# ML estimates

When Sc6Sb3AsSe2 [Cmc2_1] is calculated with ML-r2SCAN, the formation energy from the elements is -1.4 eV/atom.